Machine-learning estimates, not calculations

Task: estimate the surrogate HSE06 hybrid DFT result for a nearest-neighbor O_{i}–Y_{Hf} pair in m-HfO2 (remark: shallow levels aren't counted).
Answer: transition level above valence band (-1/-3) 2.69 eV

Task: estimate the ML-predicted HSE06 hybrid DFT result for a nearest-neighbor H_{i}–Ag_{La} pair in hexagonal La2O3 (P-3m1, no. 164) (remark: shallow levels aren't counted).
Answer: transition level above valence band (0/-1) 1.1 eV

Q: What does ML-estimated HSE06 hybrid DFT give for Ca on Ce's site next to interstitial F in ceria (CeO2) (Fm-3m) (remark: shallow levels aren't counted)?
A: The transition level above valence band (-1/-3) is 1.46 eV.

Q: What does estimated HSE06 hybrid DFT give for a nearest-neighbor H_{i}–W_{Cu} pair in cuprite Cu2O (remark: shallow levels aren't counted)?
A: The transition level above valence band (+1/0) is 0.65 eV.